Machine-learning estimates, not calculations

formula; case; functional; binding energy (positive if they attract) (Cr_i(0) + O_i(0) → Cr_i–O_i(0)) [eV]
elemental silicon-I; Cr_i–O_i complex; ML-DFT-HSE06; 0.55